Values estimated by a neural network for materials that may not exist (not first-principles results):

crystal  space group  case  theory  remark  result
magnesium cadmium beryllium telluride (MgCdBe2Te4)  I-42m  interstitial Cd (Cd_i) diffusion, ion charge: 1, path: the easiest  ML-r²SCAN on a learned potential's paths  -  E_mig 0.34 eV
a-SiO2/(Gd,Sm)Ox/a-HfO2 (interlayer with Gd:Sm = 50:50 and 3.6×10¹⁴ cations cm⁻²)  -  -  ML-r2SCAN  a learned potential made the glass; this method failed a lab check; the HfO2 is largely crystalline  ΔVt -0.475 V
Ba2MnAs4PtO12  R3m  -  ML-r2SCAN  -  hole effective mass 12.8 m0
magnesium aluminum antimonide (Mg5Al2Sb6)  Pnma  N on the Sb site (NSb), in the growth that favours it most  ML-r²SCAN+rVV10 with HSE06 band edges  further charges may be stable  defect formation enthalpy with the Fermi energy at midgap 2.31 eV
Mo3Cu2ErCsO14  I-4  -  ML-r²SCANh  -  high-frequency dielectric constant 4.44
silver arsenide (AgAs)  Fm-3m  -  ML-r2SCAN  -  ΔEf 0.20 eV atom⁻¹
La3PTe2  C2/m  -  ML-r²SCAN+rVV10  -  incompressibility 65 GPa
CsTmS2  R-3m  P on S's site  ML-r²SCAN+rVV10 with HSE06 band edges  further charges may be stable; 4f levels left out  ε(0/-) − Ev 1.28 eV
Pb2U2RbCs3Se8  P-1  -  ML-r²SCAN+rVV10  -  hole effective mass 6.4 m0
yttrium diboride/aluminum arsenide (110) Schottky junction  -  -  ML-r2SCAN  -  specific interfacial energy 0.70 J/m2
RhSb  Fd-3m  (111) surface  ML-r2SCAN  -  work function Φ 4.69 eV
C7H14ClNO6  P-1  -  ML-r²SCAN+rVV10  -  shear modulus 7.1 GPa
C  Fd-3m  Mg on C's site  ML-r2SCAN  further charges may be stable  ε(+/0) − Ev 1.23 eV
Tl(0001) on Na2O(110) (antifluorite structure)  -  -  ML-r²SCAN+rVV10 with HSE06 band edges  -  n-SBH 0.80 eV
P41212 Ti5Si4(001) on P63mc ZnO(11-20)  -  -  ML-r²SCAN+rVV10 with HSE06 band edges  this method failed a lab check  n-SBH -0.03 eV
intermetallic Nb2PdPt6  P3m1  -  ML-r2SCAN  -  Drude plasma frequency 3.65 eV
interface of KNb0.25Ta0.75O3 with Ag0.5K0.5SbO3, pseudomorphic on KTaO3(001)  -  -  an ML model of a dielectric-dependent hybrid with spin–orbit coupling  this method failed a lab check  conduction band offset of K0.5Ag0.5SbO3 with respect to KTa0.75Nb0.25O3 -1.88 eV
intermetallic Rh2CuGa(111) surface  Fm-3m  -  ML-r2SCAN  -  work function Φ 4.68 eV
ordered Zn0.125Cd0.875Te  P4_12_12  -  ML-r²SCAN+rVV10  -  average linear thermal expansion coefficient at 300 K 5.1 ×10⁻⁶ K⁻¹
Zr  Im-3m  dilute W solute  ML-r2SCAN  -  heat of solution ΔH_sol from the pure element 1.18 eV
In4Zr6Se15S10  R3m  -  ML-r²SCAN+rVV10  -  average electron effective mass 0.57 m0
strontium protactinium sulfide (SrPa2S6)  P-31m  -  ML-r²SCAN+rVV10  -  predicted energy gap 2.11 eV
Ni3Si on GaAs(001)  -  -  ML-r²SCAN with HSE06 band edges  this method failed a lab check  n-SBH 0.68 eV
hexagonal BaAgSb(10-10) on hexagonal molybdenum ditelluride (0001)  -  -  ML-r²SCAN+rVV10 with HSE06 band edges  -  valence band offset of BaAgSb with respect to MoTe2 1.27 eV
rubidium platinum telluride (Rb2PtTe2)  Immm  at 300 K  ML-r2SCAN  -  κL (isotopically pure) 1.76 W m⁻¹ K⁻¹
Hf7O11Sb2  P1  -  ML-HSE06  -  predicted energy gap 0.92 eV
SnMg2BaP4O15  P-1  -  ML-r²SCAN+rVV10  -  average electron effective mass 0.69 m0
Hg2Cr2O8·H2O  C2/c  -  ML-r2SCAN  without LO-TO splitting  highest optical phonon frequency at Γ 3224 cm-1
intermetallic ZrMn2Pd9  R3m  -  ML-r2SCAN  -  incompressibility 165 GPa
zinc manganese indium oxide (ZnMnIn4O8)  F-43m  -  ML-r²SCAN+U  -  average electron effective mass 0.237 m0
La2Co2O5  P42/m  -  ML-r2SCAN  -  average linear thermal expansion coefficient at 300 K 8.7 ×10⁻⁶ K⁻¹
amorphous In77Si17Zr6 oxide  -  -  ML-r²SCAN+rVV10  a learned potential made the glass  gravimetric density 6.06 g/cc